Estimates for ideal, clean interfaces

ML-r2SCAN+rVV10 predicts that Fm-3m Cu(111) on I41/amd Sn(110) has an interface separation energy of 2.1 J m⁻².

ML-r2SCAN+rVV10 gives P-6m2 MoP(10-10) on Fm-3m TbAs(100) an interface separation energy of 1.3 J m⁻².

ML-r2SCAN+rVV10 gives a zirconium digermanide (010)/zirconium(0001) stack an interface separation energy of 4.3 J m⁻².

ML-r2SCAN+rVV10 predicts that a niobium ditelluride (20-1)/scandium trialuminide (111) stack has an interface separation energy of 0.9 J m⁻².